# Machine-learning estimates for known or invented materials (not simulated directly)

ML-RPBE run on Ga2 Ir5 Os8 Rh19 Ta2 (space group P3m1), (0001) surface finished: E_ad of O using RPBE = 0.7 eV
ML-r2SCAN run on Ce3 Mn4 Pb4 (space group Immm), (100) surface finished: NH3 adsorption energy using the regularized-restored SCAN (r²SCAN) functional = -1.0 eV
ML-r2SCAN run on Pd4 Sn1 (space group Fdd2), (310) surface finished: DFT-r2SCAN adsorption energy of atomic oxygen = 1.3 eV
an ML model of the study of adsorption in HSE06 (starting from r2SCAN's structures) run on Al1 Mo1 Si1 (space group P3_212), (11-21) surface finished: adsorption energy E_ads of N at the HSE06 level = -1.1 eV